Estimated by a model fitted to DFT

Interstitial Fe next to interstitial H in 4H-SiC (P63mc) was studied in estimated HSE06 (remark: shallow levels aren't counted), where its E(+/0) - E_VBM equals 1.39 eV.
Substitutional Si on the Hf site next to an interstitial vanadium atom in ferroelectric orthorhombic hafnium(IV) oxide was studied in estimated HSE06 (remark: shallow levels aren't counted), where its E(2-/3-) - E_VBM equals 5.39 eV.
Substitutional Be on the Si site next to substitutional Be on the Si site in alpha-quartz silicon(IV) oxide (#154) was studied in ML-HSE06 (remark: shallow levels aren't counted), where its E(+/0) - E_VBM equals 0.17 eV.
Within ML-predicted HSE06, Al on Mo's site next to Si on Mo's site in 2H-MoS2 (P63/mmc) (remark: shallow levels aren't counted) is found to have an E(-/2-) - E_VBM of 0.46 eV.
Within ML-predicted HSE06, substitutional Ga on the Al site next to an interstitial Mn atom in sapphire (aluminum(III) oxide) (remark: shallow levels aren't counted) is found to have an E(2+/+) - E_VBM of 3.43 eV.
Within ML-estimated HSE06, Br on N's site next to interstitial H in BN (F-43m) (remark: shallow levels aren't counted) is found to have an E(3+/+) - E_VBM of 1.92 eV.
Substitutional As on the N site next to substitutional Sc on the Al site in wurtzite aluminium nitride (#186) was studied in estimated HSE06 (remark: shallow levels aren't counted), where its E(4+/3+) - E_VBM equals 0.08 eV.